Approximate values from a learned model for known or invented materials (not simulated directly).

| compound | symmetry | case | functional | remark | result |
|---|---|---|---|---|---|
| Hf3Ta6Nb18Si7Pt2 | Amm2 | neutral Pt vacancy, Pt-rich | ML-GGA-PBEsol | - | formation energy E_f 3.88 eV |
| molybdenum phosphide (0001) [P-6m2] on molybdenum diselenide (0001) [P63/mmc] | - | - | ML-r2SCAN+rVV10 | this method failed a lab check | work of separation W_sep 1.81 J m⁻² |
| Li6Y6Fe2NiS15 | P3m1 | Li vacancy, in the growth that favours it most | ML-r2SCAN with HSE06 band edges | further charges may be stable | defect formation energy with EF halfway between the VBM and CBM 0.33 eV |
| AgRhSe2 | P21/m | - | ML-HSE | - | estimated band gap 1.04 eV |
| Pd3Zn3Al | R-3m | - | ML-r²SCAN | - | plasma frequency ωp 6.36 eV |
| ZrCuAuIn | #216 | - | ML-r²SCAN | - | incompressibility 134 GPa |
| Ca4NiO5(201) | #12 | from the bulk band edges | ML-r2SCAN+U | - | E_vac − E_VBM 4.17 eV |
| Al2TeSe2 | Cmc21 | (100) surface | ML-r²SCAN | - | E_vac − E_VBM 6.07 eV |
| MnC6O6N2H6Mo2F6 | #2 | - | ML-r2SCAN+U+rVV10 | without LO-TO splitting | highest Γ-point phonon frequency 3192 cm⁻¹ |
| BaLa4Au4 | Immm | (123) surface | ML-RPBE | - | oxygen adsorption energy calculated with the RPBE functional -2.63 eV |
| TaGaSn2BiSbO12 | #14 | - | ML-r2SCAN, quasi-harmonic to first order | - | αV/3 at 300 K (r2SCAN) 5.0 10⁻⁶/K |
| Ca2ZnN2 | #12 | - | ML-r²SCAN | - | estimated band gap 0.82 eV |
| Ba3NdRu2O9 | #176 | - | ML-HSE | 4f levels left out | estimated band gap 1.48 eV |
| 2L-TlGaS3 | - | - | ML-r2SCAN+rVV10 | this method failed a lab check | ideal work of separation 0.290 J m⁻² |
| aluminum phosphide (110) covered by α-FeSi2 | - | - | ML-r²SCAN | - | areal energy density of the interface 1.78 J m⁻² |
| CaTi2WO8 | #12 | - | ML-PBEsol+U | - | high-frequency dielectric constant 5.40 |
| AgMnOSe | P4/nmm | (001) surface | ML-RPBE | - | CO adsorption energy (RPBE) -0.23 eV |
| Ag3TaS4 | P-43m | Ni on Ta's site | ML-DD-RSH-CAM | further charges may be stable | acceptor ionization energy (0/−1) 0.88 eV |
| AlTaO4 | #109 | point defect P_O, in the growth that favours it most | ML-r2SCAN with HSE06 band edges | further charges may be stable | defect formation energy with EF halfway between the VBM and CBM 2.89 eV |
| RbMnICl2 | #166 | - | ML-r2SCAN+U+rVV10 | - | hole eff. mass 2.38 mₑ |
| Ca6Cu11Sn8 | C2/m | - | ML-r²SCAN | - | electrical resistivity at 300 K 29.6 uOhm cm |
| melt-quenched amorphous Zr0.46Bi0.46Zn0.08Ox | - | - | ML-r2SCAN with HSE06's shift | a learned potential made the glass; this method failed a lab check | estimated Tauc optical gap 3.58 eV |
| ScNi2(100) [Fd-3m] on gallium arsenate (0001) [P3121] | - | - | ML-r2SCAN+rVV10 | this method failed a lab check | work of separation W_sep 3.84 J m⁻² |
| melt-quenched amorphous Y0.91Sr0.09Ox | - | - | ML-r²SCAN | a learned potential made the glass | E_form -3.39 eV/atom |
| ordered Pt2Ge0.5Si0.5 | #123 | - | ML-r²SCAN | - | plasma frequency ωp 6.77 eV |
| melt-quenched amorphous S0.59In0.25La0.16 | - | - | ML-r2SCAN+rVV10 | a learned potential made the glass | Young's modulus E 47.0 GPa |
| Ba2InO3F | #129 | point defect Yb_Ba, in the growth that favours it most | ML-r2SCAN with HSE06 band edges | further charges may be stable | defect formation energy with EF halfway between the VBM and CBM 0.81 eV |
| Bi3InSn2Se8 | C2/m | N on Se's site | ML-DD-RSH-CAM | further charges may be stable | acceptor ionization energy (0/−1) 0.00 eV |
| platinum manganese (101) [P4/mmm] on gallium arsenide (111)A [F-43m], coincidence cell 2 | - | - | ML-r2SCAN+rVV10 | this method failed a lab check | work of separation W_sep 1.94 J m⁻² |
| Sc2MoO6 | #150 | - | ML-r2SCANh | without LO-TO splitting | highest Γ-point phonon frequency 843 cm⁻¹ |
| melt-quenched amorphous silicon strontium magnesium oxynitride (Si0.82Sr0.1Mg0.08O1.463N0.238) | - | - | ML-HSE | a learned potential made the glass | estimated band gap Eg including band-tail states 4.75 eV |
| Be2Zn3Cu10Si5Se20 | #9 | - | ML-r²SCAN | - | static dielectric constant ε0 10.5 |